Estimates, from a fitted model

# ML-estimated bandgap [eV]
V0.9Ti0.1Cl3 | 2.00
Rb₁.₅₄Cu₁.₁Ti₆.₉O₁₆ | 2.26
Sm₂MnCdO₆ | 2.11
InTlSiSe₄ | 2.10
Cs₄Ge₄Te₁₂P₁₃ | 1.09
SrLu₂O₃.₉₄S₀.₀₆ | 5.19
SrTb₁.₂Y₀.₈Se₄ | 2.19
Cs₂.₈Rb₀.₂Mg₂Cl₇ | 7.44
K3IrN6H12 | 2.86
SnBi₂PdS₆ | 0.85
Ba₂Sb₀.₈₁As₁.₁₉S₅ | 1.92
EuCd3Mn3NbO10 | 2.21
Tb0.9Sb0.1SeI | 1.99
Rb₁.₇Cs₀.₃TeBr₆ | 2.08
phosphenic fluoride | 8.15
Lu₂PdCdO₆ | 2.02
Ca3P6S3O3N8 | 4.65
Zn₀.₉₅Ni₀.₀₅O (P6₃mc) | 3.32
Pb₀.₄Sr₀.₆Te₀.₅₅Se₀.₃₅S₀.₁ | 1.15
KFe₂BBr₂O₃ | 3.41
H₁₆C₁₈S₇.₅₂BrO₀.₄₈ | 2.08
Li₅.₈₂Na₀.₁₈Zr₂O₇ | 5.50
Sr₅Ag₈GaAs₇ | 0.58
SiHCl₂ | 6.24
Cu5.6Mg0.4Ge6O24H12 | 3.62
KTa3O8 | 4.08
Ba₁.₈₂Ca₀.₁₈NiMoO₆ | 2.16
SbCNO2F2 | 4.09
V1.94Fe0.06NiSe4 | 0.29
In₀.₁₁Ga₀.₈₉Sb | 0.61
CaMg₁.₃Zn₀.₇N₂ | 2.73
NaV3Zn2O10 | 2.59